# Surrogate-model predictions for real and hypothetical materials (not first-principles results)

[ML-DFT-r2SCAN] Ti₃Ni₂Ga₃ [P6̄2m, No. 189]: cohesive energy including spin-orbit coupling = 4.42 eV atom⁻¹
[ML-DFT-HSE06] LaCa₂H₇ [P4₁2₁2, No. 92]: electronic polarizability αe = 14.9 Å³ per formula unit
[ML-DFT-r2SCAN] CaVO₃ [Pm3̄m, No. 221]: energy width of the spin-wave spectrum = 505 meV
[ML-r²SCAN with HSE06 band edges] disilicon dinitride oxide [Cmc2₁, No. 36], Fe on the Si site, in the growth that favours it most (remark: further charges may be stable): formation energy in the +1 charge state with the Fermi level at the valence band maximum = 3.03 eV
[ML-r²SCAN+rVV10] CuZn(110)/wurtzite-structured AlN(101̄0) interface: separation between the metal and substrate slabs = 2.16 angstrom
[ML-DFT-r2SCAN] CaInFe₃O₇ [P2₁, No. 4]: hole density-of-states effective mass = 4.2 m_0
[ML-r²SCAN+rVV10 with HSE06 band edges] In2GeSe [I-42d], interstitial H, in the growth that favours it most (remark: further charges may be stable): formation energy in the 0 charge state with the Fermi level at the valence band maximum = 1.24 eV
[ML-DFT-HSE06] RaCa₃F₈ [Pm3̄m, No. 221]: estimated direct gap Eg,dir with spin-orbit coupling included = 8.33 eV
[ML-DFT-HSE06] Li₂CdGeS₄ [C222₁, No. 20]: estimated fundamental gap including spin–orbit effects = 3.50 eV
[ML-r²SCAN+rVV10] ReSb₄ [P2₁/c, No. 14]: absorptive part of the interband relative permittivity at 5 eV = 13.3
[ML-DFT-r2SCAN] ZrNiIr₆ [P4/mmm, No. 123]: largest sphere-integrated spin magnetic moment = 0.92 Bohr magnetons
[ML-r²SCAN+U shifted to the HSE06 gap] Li₆MnO₄ [P4̄2m, No. 111]: reciprocal dispersive power = 37.5
[ML-r²SCAN+SOC] Ba3GaAs3 [Pnma]: conduction band spin-splitting energy = 0.0 meV
[ML-DFT-r2SCAN] Ag4Al5 [Cm]: Poisson's ratio ν = 0.335
[ML-DFT-r2SCAN] ordered CaMn₂In₀.₅Ga₁.₅ [P4̄m2, No. 115]: absorptive part of the interband relative permittivity at 3 eV = 11.5
[ML-DFT-r2SCAN] CrPd₆V₅ [Cmmm, No. 65]: smallest principal value of unscreened ħω_p = 2.83 eV
[ML-DFT-r2SCAN] Sc₄Ti₃MoN₈ [R3̄m, No. 166]: highest magnetic moment on any atom = 0.69 Bohr magnetons
[ML-r²SCAN shifted to the HSE06 gap+SOC] Cs₂UO₂F₄ [P2₁, No. 4]: ideal solar conversion efficiency of a 0.5 micron thick PV cell without phonon-assisted absorption = 0.1 %
[ML-DFT-r2SCAN] KTi₃AlTe₆O₂₀ [P2₁, No. 4]: max. e31,f (clamped film) = 0.64 C/m2
[ML-DFT-r2SCAN] Dy2Ta4Ga3Fe3 [C2/c]: ρλ = 34.1 ×10⁻¹⁶ Ω m²
[ML-DFT-r2SCAN] Sr₂YZr₄Sb₃ [P4̄m2, No. 115]: A^U = 0.59
[ML-DFT-r2SCAN] ordered CuTe₀.₅S₁.₅ [Cmc2₁, No. 36]: F_vib(600 K) = -161 meV atom⁻¹
[ML-r²SCAN+rVV10] a-B₀.₅₉Si₀.₂₉Ta₀.₁₂O₁.₇₆₅ (remark: a learned potential made the glass): average coordination number of the cations = 3.57
[ML-r²SCAN+rVV10] SrY₂Si₆Se₁₃ [P3, No. 143]: E_ZPE = 35.8 meV atom⁻¹
[ML-DFT-r2SCAN] V₂Rh₆Co [C2/m, No. 12]: absorptive part of the interband relative permittivity at 3 eV = 22.7
[ML-r²SCAN+U] LaVTaO₆ [C2, No. 5]: C44 = 56.6 GPa
[ML-r²SCAN+U] CaInVF₆ [P312, No. 149]: Weiss temperature θW = 1 K
[ML-DFT-r2SCAN] Cu₄SrSi [Fm3̄m, No. 225]: lowest-energy plasmon = 12.7 eV
[ML-r²SCAN+rVV10] Rb₂LiNpCl₆ [P2₁/m, No. 11]: magnetic moment = 0.403 Bohr magnetons per atom
[ML-r²SCAN and r²SCAN+rVV10] Ba5Ga4Te4S7 [Imm2]: optical birefringence = 0.209
[ML-DFT-r2SCAN] Sc₃Si₂ [P4/mbm, No. 127]: reflectivity at 650 nm = 46.7 %
[ML-DFT-r2SCAN] V₃Hf₂Ir [P4/mmm, No. 123]: absorptive part of the interband relative permittivity at 0.75 eV = 50.5